A fitted model's guesses for real and hypothetical materials:

| Compound | Space group | Theory | Remark | Result |
|---|---|---|---|---|
| (1 1 0)-oriented LuCr2Hg4 surface | I4/mmm, #139 | ML-DFT-r2SCAN | - | surface energy γ 0.81 J m-2 |
| K0.5Ag0.5TaO3/LaAl0.75Y0.25O3 heterostructure on Ba0.5Ca0.5HfO3(001) | - | an ML model of a dielectric-dependent hybrid + spin-orbit coupling | this method failed a lab check | CBO (LaAl0.75Y0.25O3 relative to K0.5Ag0.5TaO3) 2.38 eV |